AgBr2 in #12 by ML-r²SCAN+D4 -> estimated VBM–CBM gap 0.1 eV
amorphous C66Na23N11 at 2.196 g/cm³ by ML-r²SCAN+rVV10 (remark: a learned potential made the glass) -> per-atom formation energy 0.1 eV/atom
glassy silicon boron phosphorus oxide (Si0.66B0.25P0.09O1.92) by ML-r²SCAN (remark: a learned potential made the glass) -> zero-frequency dielectric constant 3.8
Be(0001) bonded to Li3PO4(110) (lithiophosphate type) by ML-r²SCAN+rVV10 with HSE06 band edges -> φBn 5.2 eV